hexagonal La(0001)/rhombohedral CdCN2(01-12) was studied in ML-r²SCAN+rVV10 with HSE06 band edges (remark: this method failed a lab check), where its electron barrier equals 1.3 eV. Within ML-r²SCAN+rVV10, the VN(110) (rock salt structure)/Ti(0001) interface (remark: this method failed a lab check) is found to have a work of separation of 5.1 J/m².